Estimates for ideal, clean interfaces

Calculations on Pm-3m LaB6(111) on Pmn21 AgCu2PS4(110) with estimated r2SCAN+rVV10 (remark: this method failed a lab check: work of separation) yield a work of separation per unit area of 0.9 J/m^2.
Calculations on Pm-3m Ti3AlN(110) on Pm-3m Sr3BiN(110) with estimated r2SCAN+rVV10 (remark: this method failed a lab check: work of separation) yield a work of separation per unit area of 1.9 J/m^2.
Calculations on TiO2(110) (P4_2/mnm) with a Ni(100) (Fm-3m) overlayer with estimated r2SCAN+rVV10 (remark: this method failed a lab check: work of separation) yield a work of separation per unit area of 1.5 J/m^2.
Calculations on Ti3SiC2(10-12) (P6_3/mmc) with a MgPd(110) (Pm-3m) overlayer with estimated r2SCAN+rVV10 yield a work of separation per unit area of 2.6 J/m^2.